Machine-learning estimates, not calculations

Ca(001) on top of La2O3(0001) by ML-predicted r2SCAN+rVV10 (remark: this method failed a lab check: a work of adhesion's change between two substrates) -> work of separation W_sep 1.07 J m-2
tetragonal TiAl(001)/fcc Ni(100) by ML-predicted r2SCAN+rVV10 -> work of separation W_sep 5.75 J m-2
cubic SrHg(110)/hexagonal MoSe2(0001) by ML-predicted r2SCAN+rVV10 (remark: this method failed a lab check: work of separation) -> work of separation W_sep 0.82 J m-2
antifluorite Ir2P(111)/rock-salt HoN(100) by ML-predicted r2SCAN+rVV10 (remark: this method failed a lab check: work of separation) -> work of separation W_sep 2.42 J m-2
Im-3m Na(110) on Pbcn W2C(101) by ML-predicted r2SCAN+rVV10 -> work of separation W_sep 1.53 J m-2
cubic Nb3Sn(110)/cubic PbSe(110) by ML-predicted r2SCAN+rVV10 (remark: this method failed a lab check: work of separation) -> work of separation W_sep 2.52 J m-2
TiAl(101) on HfGeO4(001) (scheelite structure) by ML-predicted r2SCAN+rVV10 (remark: this method failed a lab check: a work of adhesion's change between two substrates) -> work of separation W_sep 2.82 J m-2
Fm-3m Au(100) on R-3m RbNdO2(10-14) by ML-predicted r2SCAN+rVV10 (remark: this method failed a lab check: work of separation) -> work of separation W_sep 0.94 J m-2
Ba(110) on top of rutile-structured TiO2(110) by ML-predicted r2SCAN+rVV10 (remark: this method failed a lab check: a work of adhesion's change between two substrates) -> work of separation W_sep 2.01 J m-2
P4/mmm TiAl(001) on R-3m Sb(0001) by ML-predicted r2SCAN+rVV10 -> work of separation W_sep 2.27 J m-2
Mo(110) on top of N-terminated Ti3AlN(111) by ML-predicted r2SCAN+rVV10 (remark: this method has passed no lab check, and failed one on pairs that react) -> work of separation W_sep 4.55 J m-2
hexagonal K3Bi(10-11)/orthorhombic Ca2Si(001) by ML-predicted r2SCAN+rVV10 -> work of separation W_sep 0.6 J m-2
tetragonal TiAl3(001)/rhombohedral RbLaS2(10-14) by ML-predicted r2SCAN+rVV10 (remark: this method failed a lab check: work of separation) -> work of separation W_sep 0.84 J m-2
rock-salt GdSb(100)/rock-salt NaH(100) by ML-predicted r2SCAN+rVV10 (remark: this method failed a lab check: work of separation) -> work of separation W_sep 0.64 J m-2
hexagonal Co(0001)/cubic Mo3Ga(111) by ML-predicted r2SCAN+rVV10 -> work of separation W_sep 4.26 J m-2
monoclinic ZnV2O6(10-1)/β-NaN3(11-20) by ML-predicted r2SCAN+rVV10 -> work of separation W_sep 0.53 J m-2
P63/mmc NiSb(0001) on Fm-3m Rb2PtCl6(111) by ML-predicted r2SCAN+rVV10 (remark: this method failed a lab check: work of separation) -> work of separation W_sep 1.41 J m-2
Al(001) on top of CeO2(111) by ML-predicted r2SCAN+rVV10 (remark: this method failed a lab check: a work of adhesion's change between two substrates) -> work of separation W_sep 1.82 J m-2
monoclinic Bi2In4S9(100)/cubic LiCl(100) by ML-predicted r2SCAN+rVV10 -> work of separation W_sep 0.21 J m-2
B2 YAg(110)/zinc-blende ZnTe(100) by ML-predicted r2SCAN+rVV10 (remark: this method failed a lab check: work of separation) -> work of separation W_sep 1.53 J m-2
Fd-3m MgAl2O4(111) on P-1 CaGe2O5(100) by ML-predicted r2SCAN+rVV10 -> work of separation W_sep 2 J m-2
fluorite CaF2(110)/half-Heusler TmNiSb(110) by ML-predicted r2SCAN+rVV10 -> work of separation W_sep 0.9 J m-2
cubic LuRh2(100)/cubic ZrMo2(100) by ML-predicted r2SCAN+rVV10 -> work of separation W_sep 5.71 J m-2
monoclinic Pd5B2(201)/tetragonal PtS(110) by ML-predicted r2SCAN+rVV10 (remark: this method failed a lab check: work of separation) -> work of separation W_sep 2.21 J m-2